Surrogate-model predictions

diamond cubic silicon [Fd-3m], defect pair of interstitial chlorine and interstitial chromium | ML-hybrid DFT (HSE06) | binding energy Eb (> 0 is attractive) for (Cl_i–Cr_i)^+2 from Cl_i^+1 + Cr_i^+1: 0.14 eV
C [Fd-3m], Te on C's site next to W on C's site | ML-predicted hybrid DFT (HSE06) | binding energy Eb (> 0 is attractive) for neutral defects: 2.39 eV
hexagonal boron nitride, defect pair of boron-site silicon and interstitial carbon | surrogate hybrid DFT (HSE06) | binding energy Eb (> 0 is attractive) for neutral defects: 1.78 eV
rutile tin dioxide, interstitial arsenic (As_i) diffusion, q=+1 | ML-predicted hybrid DFT (HSE06) | migration barrier: 0.75 eV
2H-molybdenum disulfide, defect pair of molybdenum-site calcium and a sulfur vacancy | ML-estimated hybrid DFT (HSE06) | binding energy Eb (> 0 is attractive) for (Ca_Mo–V_S)^-1 from Ca_Mo^-1 + V_S^0: 1.12 eV
α-quartz SiO2 [P3221], C on O's site next to interstitial C | estimated hybrid DFT (HSE06) | binding energy Eb (> 0 is attractive) for neutral defects: 4.28 eV
wurtzite aluminum nitride [P63mc], defect pair of nitrogen-site carbon and aluminum-site manganese | estimated hybrid DFT (HSE06) | binding energy Eb (> 0 is attractive) for Fermi energy at the valence band edge: -0.28 eV
m-hafnium oxide, defect pair of hafnium-site titanium and interstitial sodium | surrogate hybrid DFT (HSE06) (remark: shallow levels aren't counted) | E(+2/+1) - E_VBM: 0.23 eV
baddeleyite (zirconia), defect pair of zirconium-site titanium and zirconium-site tungsten | surrogate hybrid DFT (HSE06) | binding energy Eb (> 0 is attractive) for (Ti_Zr–W_Zr)^-2 from Ti_Zr^-1 + W_Zr^-1: -0.07 eV
anatase titanium dioxide, defect pair of titanium-site carbon and titanium-site nickel | estimated hybrid DFT (HSE06) | binding energy Eb (> 0 is attractive) for (C_Ti–Ni_Ti)^-2 from C_Ti^0 + Ni_Ti^-2: 0.38 eV
wurtzite gallium nitride [P63mc], defect pair of gallium-site calcium and gallium-site hafnium | surrogate hybrid DFT (HSE06) (remark: shallow levels aren't counted) | E(+1/0) - E_VBM: 0.15 eV
CuAu-I ordered GaInAs2 [P-4m2], defect pair of arsenic-site nitrogen and arsenic-site tellurium, atomically ordered alloy | ML-predicted hybrid DFT (HSE06) | binding energy Eb (> 0 is attractive) for Fermi energy at mid-gap: 0.1 eV
α-quartz germanium dioxide, defect pair of germanium-site beryllium and oxygen-site sulfur | ML-predicted hybrid DFT (HSE06) (remark: shallow levels aren't counted) | E(+4/+3) - E_VBM: 0.34 eV
α-alumina [R-3c], defect pair of oxygen-site nitrogen and aluminum-site sodium | estimated hybrid DFT (HSE06) | binding energy Eb (> 0 is attractive) for (N_O–Na_Al)^-1 from N_O^0 + Na_Al^-1: 1.36 eV
zinc blende SiGe, defect pair of silicon-site cobalt and germanium-site hafnium, atomically ordered alloy | estimated hybrid DFT (HSE06) | binding energy Eb (> 0 is attractive) for (Co_Si–Hf_Ge)^0 from Co_Si^0 + Hf_Ge^0: 0.42 eV
4H-SiC [P63mc], Be on Si's site next to vanadium (V, which isn't a vacancy) on Si's site | surrogate hybrid DFT (HSE06) | binding energy Eb (> 0 is attractive) for (Be_Si–vanadium_Si)^-2 from Be_Si^-2 + vanadium_Si^0: 0.31 eV
monoclinic InGaZnO4 (IGZO) [P2/m], defect pair of zinc-site hafnium and indium-site magnesium, atomically ordered alloy | surrogate hybrid DFT (HSE06) | binding energy Eb (> 0 is attractive) for (Hf_Zn–Mg_In)^+1 from Hf_Zn^+2 + Mg_In^-1: 0.7 eV
cubic Sc2O3 [Ia-3], vacancy of O next to interstitial vanadium (V, which isn't a vacancy) | estimated hybrid DFT (HSE06) | binding energy Eb (> 0 is attractive) for (V_O–vanadium_i)^-1 from V_O^0 + vanadium_i^-1: 1.41 eV
β-Ga2O3 [C2/m], Be on Ga's site next to Na on Ga's site | ML-predicted hybrid DFT (HSE06) (remark: shallow levels aren't counted) | E_CBM - E(0/-1): 2.98 eV
zinc blende ZnS, interstitial palladium (Pd_i) diffusion, q=0 | ML-DFT (r2SCAN) | migration barrier: 0.51 eV
monoclinic HfZrO4 (HZO) [Pc], defect pair of hafnium-site copper and oxygen-site selenium, atomically ordered alloy | estimated hybrid DFT (HSE06) | binding energy Eb (> 0 is attractive) for (Cu_Hf–Se_O)^-2 from Cu_Hf^-2 + Se_O^0: 1.33 eV
BeO [P63mc], Ru migration by the interstitial mechanism, wurtzite, charge +2 | surrogate hybrid DFT (HSE06) | migration barrier: 2.31 eV
tungstenite (tungsten disulfide) [P63/mmc], defect pair of sulfur-site silicon and interstitial potassium | surrogate hybrid DFT (HSE06) | binding energy Eb (> 0 is attractive) for Fermi energy at mid-gap: 0.65 eV
rock salt magnesium oxide, defect pair of magnesium-site manganese and oxygen-site nitrogen | ML-hybrid DFT (HSE06) | binding energy Eb (> 0 is attractive) for (Mn_Mg–N_O)^+2 from Mn_Mg^+2 + N_O^0: 1.26 eV